non-crystalline Ta₀.₃₅Al₀.₃₃Ti₀.₃₂O₂.₀₁ | ML-r2SCAN with HSE06's shift (remark: a learned potential made the glass; this method failed a lab check) | predicted band gap energy by the Tauc method 4.34 eV
amorphous Ta77Ge12Si11 oxide | ML-r2SCAN with HSE06's shift (remark: a learned potential made the glass; this method failed a lab check) | predicted band gap energy by the Tauc method 4.81 eV
non-crystalline Nb₀.₆₃Zr₀.₃₇O₂.₃₁₅ | ML-r2SCAN with HSE06's shift (remark: a learned potential made the glass; this method failed a lab check) | predicted band gap energy by the Tauc method 4.26 eV
non-crystalline Hf₀.₈₇Zr₀.₀₇B₀.₀₆O₁.₉₇ | ML-r2SCAN with HSE06's shift (remark: a learned potential made the glass; this method failed a lab check) | predicted band gap energy by the Tauc method 5.42 eV
non-crystalline Sn₀.₅₃Hf₀.₂₈Si₀.₁₉O₂ | ML-r2SCAN with HSE06's shift (remark: a learned potential made the glass; this method failed a lab check) | predicted band gap energy by the Tauc method 3.47 eV
non-crystalline B₆Ge₃₈Se₄₁Te₁₅ | ML-r2SCAN with HSE06's shift (remark: a learned potential made the glass; this method failed a lab check) | predicted band gap energy by the Tauc method 0.93 eV
non-crystalline Si₀.₈₆B₀.₁₄OxNy (N/(N+O) = 0.68) | ML-r2SCAN with HSE06's shift (remark: a learned potential made the glass; this method failed a lab check) | predicted band gap energy by the Tauc method 4.74 eV
amorphous Sn60Zn30W10 oxide | ML-r2SCAN with HSE06's shift (remark: a learned potential made the glass; this method failed a lab check) | predicted band gap energy by the Tauc method 2.86 eV
non-crystalline Te₀.₉Hf₀.₁O₂ | ML-r2SCAN with HSE06's shift (remark: a learned potential made the glass; this method failed a lab check) | predicted band gap energy by the Tauc method 3.59 eV
amorphous As32Sb10Te40Se18 | ML-r2SCAN with HSE06's shift (remark: a learned potential made the glass; this method failed a lab check) | predicted band gap energy by the Tauc method 0.83 eV
non-crystalline As₁₅Ge₁₄S₇₁ | ML-r2SCAN with HSE06's shift (remark: a learned potential made the glass; this method failed a lab check) | predicted band gap energy by the Tauc method 2.40 eV
amorphous Mg51Hf49 oxynitride with 15% N | ML-r2SCAN with HSE06's shift (remark: a learned potential made the glass; this method failed a lab check) | predicted band gap energy by the Tauc method 4.30 eV